Machine-learning estimates, not calculations

Compound; Symmetry; System; Theory; Result
GaN; P63mc; mobile interstitial As, q = +1, wurtzite; ML-predicted HSE06; energy barrier for diffusion (excluding formation) 1.14 eV
zinc-blende ZnTe; -; +1 state of mobile interstitial Ga; ML-predicted HSE06; kinetic barrier to long-range diffusion 0.98 eV
fcc Cu; -; Zn on the Cu site paired with a Cu vacancy; estimated r2SCAN; migration barrier 0.81 eV
θ-Al2O3; -; vacancy-assisted W on Al sites (with V_Al) [-2]; ML-predicted HSE06; long-range migration barrier 2.97 eV
TiO2; -; Br on interstitial sites [+3], anatase; ML-HSE06; diffusion barrier 1.39 eV
TiC; -; Zr_C–V_C pair, rock-salt; surrogate r2SCAN; hopping barrier for long-range diffusion 4.97 eV
zinc-blende CdTe; -; F(i)(+1); estimated r2SCAN; migration enthalpy 0.75 eV
C; -; Cl_C + V_C complex [+1], diamond-cubic; ML-r2SCAN; diffusion barrier 6.6 eV
SnO; -; S substituting O and migrating via a O vacancy [0], tetragonal; ML-HSE06; migration barrier 2.2 eV
GeO2; -; C atom at an interstitial site with charge +2, α-quartz; ML-estimated r2SCAN; migration energy 1.38 eV
monoclinic ZrO2; -; As_O + V_O complex [+1]; surrogate HSE06; diffusion barrier 2.63 eV
GaP; F-43m; interstitial Sb diffusion, zinc-blende, charge -1; ML-predicted r2SCAN; migration barrier 0.87 eV